Surrogate-model predictions

formula & symmetry & case & functional & migration barrier [eV] \\
\hline
zincblende ZnS & No. 216 & hafnium diffusing interstitially, net charge +4 & ML-predicted HSE06 & 1.89 \\
InGaZnO4 & P2/m & S migration by the interstitial mechanism, ordered crystalline, charge -2 & ML-estimated r²SCAN & 1.15 \\